Estimated by a model fitted to DFT

Ga(100) on a LiZn(111) substrate | estimated r2SCAN+rVV10 | work of interfacial separation 1.81 J/m2
NdS(100) on a Cr₃C₂(100) substrate | estimated r2SCAN+rVV10 | work of interfacial separation 2.34 J/m2
N-terminated Ta₂N(11−21)–TiAl(101) interface | estimated r2SCAN+rVV10 (remark: this method has passed no lab check, and failed one on pairs that react) | work of separation (WoS) 3.38 J/m2
FePt(100) on a ZnCN₂(110) substrate | estimated r2SCAN+rVV10 (remark: this method failed a lab check: work of separation) | work of interfacial separation 1.2 J/m2
Pnma CoB(001) on Fm-3m TiN(100) | estimated r2SCAN+rVV10 | work of interfacial separation 2.64 J/m2
CoSn₂(100) on a V₂O₅(001) substrate | estimated r2SCAN+rVV10 (remark: this method failed a lab check: work of separation) | work of interfacial separation 0.88 J/m2
Mg(0001) on a W₂B(211) substrate | estimated r2SCAN+rVV10 | work of interfacial separation 2.97 J/m2
SnF₃(100) on a Ba₂SnO₄(001) substrate | estimated r2SCAN+rVV10 | work of interfacial separation 0.89 J/m2
LaMg₃(110) on a Ge₂ON₂(110) substrate | estimated r2SCAN+rVV10 (remark: this method failed a lab check: work of separation) | work of interfacial separation 2.85 J/m2
P4/mmm TaRu(110) on P63/mmc Ti3AlC2(0001) | estimated r2SCAN+rVV10 | work of interfacial separation 5 J/m2
HfN(100) on a BaNiF₆(10-10) substrate | estimated r2SCAN+rVV10 (remark: this method failed a lab check: work of separation) | work of interfacial separation 3.95 J/m2
CaGeN₂(001) on a MgTe(11-20) substrate | estimated r2SCAN+rVV10 | work of interfacial separation 1.39 J/m2
Al-terminated LiAlO₂(101)–Zr(0001) interface | estimated r2SCAN+rVV10 (remark: this method failed a lab check: a work of adhesion's change between two substrates) | work of separation (WoS) 2.36 J/m2
P63/mmc Co(0001) on F-43m SiGe(110) | estimated r2SCAN+rVV10 (remark: this method failed a lab check: work of separation) | work of interfacial separation 3.08 J/m2
MoP(10-10) on a WB(001) substrate | estimated r2SCAN+rVV10 | work of interfacial separation 2.91 J/m2
Be(10-11) on an YPt₃(100) substrate | estimated r2SCAN+rVV10 | work of interfacial separation 4.79 J/m2
RuO₂(101) on a Nb₅N₆(0001) substrate | estimated r2SCAN+rVV10 | work of interfacial separation 3.24 J/m2
ScB₁₂(100) on a ZrB₁₂(100) substrate | estimated r2SCAN+rVV10 | work of interfacial separation 5.82 J/m2
CuAu₃(110) on a LaRh(001) substrate | estimated r2SCAN+rVV10 | work of interfacial separation 3 J/m2
P63/mmc La(0001) on Pmc21 InGaN2(010) [wurtzite (10-10)] | estimated r2SCAN+rVV10 (remark: this method failed a lab check: work of separation) | work of interfacial separation 3.05 J/m2
cubic TaN(100) on an In₂Si₂O₇(010) substrate | estimated r2SCAN+rVV10 (remark: this method failed a lab check: work of separation) | work of interfacial separation 2.56 J/m2
P6/mmm YGa2(0001) on P63/mmc NiAs(10-10) | estimated r2SCAN+rVV10 | work of interfacial separation 3.01 J/m2
HfSi₂(101)–Ag(111) interface | estimated r2SCAN+rVV10 (remark: this method has passed no lab check, and failed one on pairs that react) | work of separation (WoS) 2.05 J/m2
Pt(111) on a tetragonal YSi₂(001) substrate | estimated r2SCAN+rVV10 | work of interfacial separation 4.05 J/m2
GaF₃(01-12) on a hexagonal GaN(10-10) substrate | estimated r2SCAN+rVV10 | work of interfacial separation 1.13 J/m2
C2/c Pd5B2(100) on P21/m Pt6Si5(001) | estimated r2SCAN+rVV10 | work of interfacial separation 3.34 J/m2
Mo₂GaC(0001) on a CuAlS₂(101) substrate | estimated r2SCAN+rVV10 (remark: this method failed a lab check: work of separation) | work of interfacial separation 2.45 J/m2
YPt₃(110) on a FeAl₃Si₂(001) substrate | estimated r2SCAN+rVV10 | work of interfacial separation 5.02 J/m2
PrCd(111) on a Nb₄O₅(100) substrate | estimated r2SCAN+rVV10 | work of interfacial separation 2.99 J/m2
TiTc(100) on a V(111) substrate | estimated r2SCAN+rVV10 | work of interfacial separation 6.64 J/m2
P63/mmc LaSeF(0001) on P21/c PrCuS2(001) | estimated r2SCAN+rVV10 | work of interfacial separation 0.97 J/m2
C2/m Sr2Ru3O10(10-1) on I4/mcm W2B(001) | estimated r2SCAN+rVV10 | work of interfacial separation 5.79 J/m2